## F8Sn2U (C2/m, monoclinic), evaluated at temperature T = 300 K
ML-r2SCAN results
isotopically pure lattice thermal conductivity: 1.2 W/(m K)

## IrLi4O6Pd (C2, monoclinic), evaluated at temperature T = 300 K
ML-r2SCAN results
isotopically pure lattice thermal conductivity: 4 W/(m K)

## olivine-type calcium thiosilicate
ML-r2SCAN results
mean lattice thermal conductivity with one isotope of each element at 300 K by the Boltzmann equation in r2SCAN: 4 W/(m K)

## As2BeGeKP (P1, triclinic), temperature: 300
ML-r²SCAN+rVV10 results
mean lattice thermal conductivity with one isotope of each element at 300 K by the Boltzmann equation in r2SCAN: 2.9 W/(m K)

## Ba3Ge2N6Na4 (C2/m, monoclinic), temperature: 300
ML-r2SCAN results
mean lattice thermal conductivity with one isotope of each element at 300 K by the Boltzmann equation in r2SCAN: 1.5 W/(m K)

## MnSiN2 (Pna21), temperature: 300
ML-r²SCAN+rVV10 results
mean lattice thermal conductivity with one isotope of each element at 300 K by the Boltzmann equation in r2SCAN: 45 W/(m K)

## AsS3 (R32, rhombohedral), evaluated at temperature T = 300 K
ML-r²SCAN+rVV10 results
isotopically pure lattice thermal conductivity: 1.0 W/(m K)

## reedmergnerite (BNaO8Si3), evaluated at temperature T = 300 K
ML-r2SCAN results
isotopically pure lattice thermal conductivity: 3 W/(m K)

## O21S6Sb2 (P-1, triclinic), evaluated at temperature T = 300 K
ML-r²SCAN+rVV10 results
isotopically pure lattice thermal conductivity: 0.8 W/(m K)

## HfZrO4 (P1), at 300 K
ML-r2SCAN results
isotopically pure lattice thermal conductivity: 7 W/(m K)

## Nd2O5Ti (Cmc21, orthorhombic), evaluated at temperature T = 300 K
ML-r2SCAN results
isotopically pure lattice thermal conductivity: 4 W/(m K)

## TiP3N6 (P21212), temperature: 300
ML-r²SCAN+rVV10 results
mean lattice thermal conductivity with one isotope of each element at 300 K by the Boltzmann equation in r2SCAN: 15 W/(m K)

## Ni4GeO6 (C2/m), at 300 K
ML-r²SCAN+U results
isotopically pure lattice thermal conductivity: 16 W/(m K)

## BiLiTe2 (R-3m, rhombohedral)
ML-r²SCAN+rVV10 results
mean lattice thermal conductivity with one isotope of each element at 300 K by the Boltzmann equation in r2SCAN: 1.1 W/(m K)

## Rb2Zr(IO3)6 (R-3), at 300 K
ML-r2SCAN results
isotopically pure lattice thermal conductivity: 1.1 W/(m K)

## Fr6Ti6Mn15O31 (P4/mmm)
ML-r2SCAN results
mean lattice thermal conductivity with one isotope of each element at 300 K by the Boltzmann equation in r2SCAN: 3.0 W/(m K)